Neural-network predictions for materials that may not exist (not first-principles results)

When Zr₄Ti₂Al₆Co₃Se in P4/mmm is calculated with ML-r2SCAN, the P(EF) is 3 %.